Rough figures, taken from calculations and perturbed at random.

This section concerns P replacing As at the interface between In0.25Ga0.75As and the GaAs(001) substrate (incorporated dose: 1.56x10^14 at/cm2), whose segregation energy (from the interior of GaAs) in approximate r²SCAN is 0.01 eV.
The approximate r²SCAN data give the solute-vacancy binding energy (positive if they attract) for migration of the Pt_Ni–Va_Ni pair in fcc Ni as 0.1 eV.
For an Al0.375Ga0.625N/In0.1875Al0.5Ga0.3125N heterostructure (substrate: GaN(0001)), the electron barrier from the first layer into the second expected from approximate HSE06 + spin-orbit coupling is -0.23 eV.
Checked the approximate HSE06 (VASP, unrelaxed, k points: 2) segregation energy from the bulk for the Si0.5Ge0.5/amorphous Ti0.50(Si,Ge)0.50 interface (sample 13) with B in place of Si at site 1 of layer 2 (neighboring atoms: 1 Ge and 3 Si) and got about -0.04 eV.
Going by approximate HSE, the migration barrier (in all three dimensions) for migration of the Te_C–Va_C pair in diamond-cubic C (q = 0) (remark: r2SCAN's barrier changed by -0.51 eV from the smaller supercell to the larger, so it may not be converged in the cell's size) should be about 11.02 eV.
Using approximate r²SCAN (VASP, unrelaxed, k points: 4, spin orbit: False), we find that the segregation energy from the bulk for the tin impurity occupying germanium site 4 in plane 2, surrounded by 2 Ge and 2 Si, at an amorphous Ni0.50(Si,Ge)0.50 contact on Si0.5Ge0.5 (sample 2) is about -0.06 eV.
For orthorhombic Ag2SO4 (111) with a hexagonal WS2 (0001) overlayer, the approximate r²SCAN+rVV10 with HSE06 band edges conduction offset (film less substrate) is about -1.1 eV.
Property: work of separation; system: Pm-3m TmAu(100) on F-43m BP(110) (remark: this method failed a lab check: work of separation); approximate r²SCAN+rVV10 value: 2.99 J/m².
The entry for migration of the Zn_In–Va_In pair in bixbyite In2O3 (q = -4) (remark: The guest and the vacancy have formal charges of one sign, so they may repel, and be kept together only by the definition) records the approximate r²SCAN top of the highest hop in which the guest moves as about 1.50 eV.
The entry for Al replacing Ge or Si at the interface between Si0.5Ge0.5 and the Si(111) substrate (incorporated dose: 0.65x10^14 at/cm2) (remark: the alloy is an ordered stand-in) records the approximate r²SCAN segregation energy (from the interior of Si0.5Ge0.5) as 0.10 eV.
When interstitial W diffusion in bixbyite In2O3 (q = +6) (remark: r2SCAN's barrier changed by -1.14 eV from the smaller supercell to the larger, so it may not be converged in the cell's size; In r2SCAN a form with the displaced host atom further from the guest, or the host further rearranged, lies up to 1.2 eV below the lowest compact form) is treated with approximate r²SCAN, the migration barrier (in all three dimensions) is 2.18 eV.
For the segregation energy from the bulk of the tin dopant replacing silicon at site 1 of atomic plane 4 (coordinated by 4 Si) at the interface between silicon and amorphous Mo0.33Si0.67, sample 3, approximate r²SCAN (VASP, relaxed, force limit: 0.01) yields about 0.52 eV.
The entry for Tl in place of Ge or Si at the interface of Ge on Si(111) (1.95×10¹⁴ per cm²) records the approximate r²SCAN energy relative to the main interface site (in place of Ge, in the second atomic layer of Ge) as 0.0 eV.
In the case of interstitial As diffusion in rutile SnO2 (q = +3) (remark: r2SCAN's barrier changed by -0.36 eV from the smaller supercell to the larger, so it may not be converged in the cell's size), the migration barrier (in all three dimensions) from approximate r²SCAN is 2.15 eV.
Using approximate r²SCAN+rVV10 with HSE06 band edges, we find that the hole barrier from the lower sheet into the upper for monolayer InSe stacked on monolayer CdI2 (remark: this method failed a lab check: barrier for holes) is about -0.46 eV.
